Surrogate-model predictions

Calculations on the tetragonal NbP (101)/cubic TiW (100) [bcc (100)] interface with ML-r2SCAN+rVV10 yield an ideal work of separation of 4.65 J/m².
With ML-r2SCAN+rVV10, we obtain for the trigonal Ta2N (0001)/trigonal PtS2 (0001) interface (remark: this method failed a lab check: work of separation) an ideal work of separation of 3.04 J/m².
Calculations on Pm-3m AuZn(110) on P63/mmc Nb2AlC(10-10) with ML-r2SCAN+rVV10 yield an ideal work of separation of 2.32 J/m².
Calculations on the cubic Co (111)/cubic VTc (110) interface with ML-r2SCAN+rVV10 yield an ideal work of separation of 4.98 J/m².
Calculations on the tetragonal Nb5Si3 (100)/tetragonal CaWO4 (001) interface with ML-r2SCAN+rVV10 (remark: this method failed a lab check: work of separation) yield an ideal work of separation of 1.68 J/m².
With ML-r2SCAN+rVV10, we obtain for Pm-3m ScRh3(100) on I41/amd YSi2(103) an ideal work of separation of 5.33 J/m².
With ML-r2SCAN+rVV10, we obtain for the hexagonal ThNi2 (10-10)/cubic CdF2 (111) interface (remark: this method failed a lab check: work of separation) an ideal work of separation of 1.98 J/m².
With ML-r2SCAN+rVV10, we obtain for the cubic ScAl3 (100)/cubic Co2FeAl (110) interface an ideal work of separation of 3.57 J/m².
Calculations on the cubic SrTl (110)/orthorhombic Nb5B6 (010) interface with ML-r2SCAN+rVV10 yield an ideal work of separation of 2.44 J/m².
Calculations on the cubic Rh (111)/tetragonal NbTe4 (110) interface with ML-r2SCAN+rVV10 yield an ideal work of separation of 1.75 J/m².
Calculations on the cubic Mo3Si (111)/hexagonal GaS (0001) interface with ML-r2SCAN+rVV10 (remark: this method failed a lab check: work of separation) yield an ideal work of separation of 1.26 J/m².
Calculations on Fm-3m Al(111) on I4/mmm RbAgO(101) with ML-r2SCAN+rVV10 (remark: this method failed a lab check: work of separation) yield an ideal work of separation of 0.39 J/m².
Calculations on the tetragonal MoO2 (001)/TiSi2 (001) [Cmcm] interface with ML-r2SCAN+rVV10 yield an ideal work of separation of 2.14 J/m².
Calculations on the cubic Ag (100)/cubic Ti3AlC (100) interface with ML-r2SCAN+rVV10 yield an ideal work of separation of 2.88 J/m².
With ML-r2SCAN+rVV10, we obtain for the interface between CuPd (110) and diamond-type C (111) (remark: this method failed its lab check) an ideal work of separation of 1.83 J/m².
Calculations on the monoclinic Nb2Se3 (10-1)/cubic KH (110) interface with ML-r2SCAN+rVV10 (remark: this method failed a lab check: work of separation) yield an ideal work of separation of 0.38 J/m².